CuAu7Al2 in I4/mmm by ML-r2SCAN → formation enthalpy -0.20 eV per atom
Pt3Rh2Se10 in Cmmm by ML-HSE06 → predicted bandgap 0.00 eV
ScAlO3 in Pnma, substitutional fluorine on the oxygen site, Δμ at the growth limit of lowest defect ΔHf by ML-r2SCAN with HSE06 band edges (remark: further charges may be stable) → energy of defect formation with the Fermi level at the gap centre -0.37 eV
a-As11Ga8Se81 by ML-r2SCAN+D3 (remark: a learned potential made the glass) → predicted bandgap without tail states 1.43 eV
a-Si0.61Y0.17B0.15Al0.07O1.805 by ML-r2SCAN with HSE06's shift (remark: a learned potential made the glass; this method failed a lab check) → predicted Tauc gap energy ET 6.72 eV
amorphous Sc0.7Nb0.3O1.8 on InGaAs2 by ML-r2SCAN with hybrid band edges (remark: a learned potential made the glass; this method failed a lab check) → conduction-edge offset (Sc0.7Nb0.3O1.8 relative to InGaAs2) 2.16 eV
Zn in Fm-3m, single tantalum impurity atom by ML-r2SCAN → solution energy relative to the elemental solute 0.89 eV
LaTiAgAl2 in P4/nmm by ML-r2SCAN → incompressibility 78 GPa
BaSe in Fm-3m, Cl on Se's site by ML-r2SCAN+rVV10 with HSE06 band edges (remark: further charges may be stable) → (0/+) level relative to the valence band maximum 2.76 eV
RbDyMgTe3 in Cmcm by ML-r2SCAN+rVV10 (remark: without LO-TO splitting) → highest optical phonon frequency at Γ 276 cm⁻¹
LuW2SbO9 in C2/c by ML-HSE06 → predicted bandgap 4.72 eV
Ti5Ir6Zn in Immm by ML-r2SCAN → plasma energy ħω_p 3.67 eV